These calculated values have been blurred a little, so none is exact.

The approximate r2SCAN+rVV10 with HSE06 band edges functional places the band offset CBM(HfNI) − CBM(MoSe2) for HfNI on MoSe2 at 0.2 eV.
The approximate r²SCAN data give the vacancy formation energy (VFE) for W migration by the vacancy mechanism in Mo (Im-3m, bcc, on Mo's site, paired with a vacancy of Mo) as about 3.19 eV.
Density functional theory with approximate dielectric-dependent hybrid+SOC puts the band offset CBM(BaTiO3) − CBM(La0.5Bi0.5ScO3) for LaxBi1−xScO3 (x = 0.5)/BaTiO3 (substrate: Ca0.5Pb0.5Zr0.75Ti0.25O3(001)) (remark: this method failed a lab check: barrier for electrons) at about -1.61 eV.
Estimated solute energy within In0.5Al0.5As referenced to that within InP for Sn replacing Al or In at the interface of In0.5Al0.5As grown on InP(001) (2D concentration of 1.43×10¹⁴ atoms per cm²) (approximate r²SCAN): about 0.0 eV.
The minimum energy found with respect to the nearest pair for charge 0 and defect–defect distance 5.08 Å that approximate r²SCAN assigns to Cl on S's site next to Nb on Mo's site in 2H-MoS2 (P63/mmc) is 0.28 eV.
[approximate HSE] The charge-state transition level (2+/+) under the CBM for F on O's site next to interstitial O in α-Al2O3 (R-3c) (remark: the host may rearrange around F_O–O_i(+2); the host may rearrange around F_O–O_i(+1)) is 6.89 eV.
For β-AlxIn1−xGaO3 (x = 0.75)/β-(AlxGa1−x)2O3 (x = 0.625) (substrate: β-Ga2O3(010)), the band offset CBM(β-Al1.25Ga0.75O3) − CBM(β-Al0.75In0.25GaO3) at the approximate dielectric-dependent hybrid+SOC level of theory is about 0.46 eV.
For the E_seg per defect of a (10-11) grain boundary in Ru with C in hole 3 and C for its roomy atom, in a 2-fold cell, approximate r2SCAN (VASP, on a learned potential's structure, cutoff ev: 450, mesh ang: 32, semicore: True) yields about 0.28 eV.
Approximate HSE06+SOC | boron replacing silicon at site 1 (surrounded by 1 Ge and 3 Si) in atomic layer 5 of sample 4 of an amorphous Ti0.33(Si,Ge)0.67 contact on Si0.5Ge0.5 | segregation energy relative to the bulk | -0.62 eV
With approximate HSE06+SOC, the band offset CBM(In0.0625Al0.25Ga0.6875N) − CBM(AlN) for AlN/In0.0625Al0.25Ga0.6875N (substrate: AlN(0001)) is about -1.40 eV.
For Ti with Na in solid solution (800 K), the approximate r²SCAN ΔG_seg (bulk → GB) is -0.2 eV.
Within approximate r²SCAN, the upper-bound estimate of the three-dimensional migration energy barrier for migration of the Ni interstitial in rhombohedral lanthanum aluminum oxide (R-3c, No. 167, q=+2) (remark: At the highest saddle the closed shell isn't the lowest electronic state; If the spin changes on the way, to 2 unpaired electrons, the barrier in r2SCAN could be as low as 2.36 eV; If the spin changes on the way, to 2 unpaired electrons, the barrier in HSE06 could be as low as 2.08 eV) comes to 3.1 eV.
For the Si/amorphous Ni0.50Si0.50 interface (sample 2) with P in place of Si at site 4 of layer 2 (neighboring atoms: 1 Ni and 4 Si), the approximate r2SCAN (VASP, relaxed) change in electron Schottky barrier height is -0.2 eV.
The approximate r²SCAN functional places the diffusion activation energy Q for diffusion of W-site Pt via W vacancies in wolfram at about 4.7 eV.
[approximate r2SCAN+rVV10 with HSE06 band edges] The band offset VBM(BaAu2P4) − VBM(Ca4P2O) for the orthorhombic BaAu2P4 (001)/anti-Ruddlesden-Popper Ca4P2O (001) interface is 0.3 eV.
